Estimates for ideal, clean interfaces

Calculations on the Ta2Si(112)–Bi(0001) interface with ML-r2SCAN+rVV10 (remark: this method has passed no lab check, and failed one on pairs that react) yield a work of separation (WoS) of 1.34 J/m^2. Calculations on Pmn21 Ag3PSe4(010) on F-43m ZnSe(111)A with ML-r2SCAN+rVV10 yield a work of interfacial separation of 0.49 J/m^2. With ML-r2SCAN+rVV10, we obtain for Co2MnSi(211)/In4Sn3O12(001) (remark: this method failed a lab check: work of separation) a work of interfacial separation of 2.26 J/m^2. Calculations on Hf(0001)/PdTe(10-10) with ML-r2SCAN+rVV10 yield a work of interfacial separation of 3.17 J/m^2. Calculations on Pm(0001)/Nb(100) with ML-r2SCAN+rVV10 yield a work of interfacial separation of 2.95 J/m^2. With ML-r2SCAN+rVV10, we obtain for hexagonal MoS2(0001)/TiO2(101) (P42/mnm) a work of interfacial separation of 0.34 J/m^2. Calculations on P6/mmm LaZn5(10-10) on Im-3m K(100) with ML-r2SCAN+rVV10 yield a work of interfacial separation of 0.94 J/m^2. Calculations on Cr3C2(100)/TiNiSn(110) with ML-r2SCAN+rVV10 (remark: this method failed a lab check: work of separation) yield a work of interfacial separation of 3.88 J/m^2. With ML-r2SCAN+rVV10, we obtain for PdSi(101)/LaSe(100) a work of interfacial separation of 1.83 J/m^2. Calculations on V(111)/Cs2PtCl6(100) with ML-r2SCAN+rVV10 (remark: this method failed a lab check: work of separation) yield a work of interfacial separation of 0.62 J/m^2. Calculations on P4/mmm TiAl(001) on C2/c BiVO4(010) with ML-r2SCAN+rVV10 (remark: this method failed a lab check: work of separation) yield a work of interfacial separation of 3.43 J/m^2. With ML-r2SCAN+rVV10, we obtain for InGaO3(10-12)/MnF2(110) a work of interfacial separation of 1.32 J/m^2.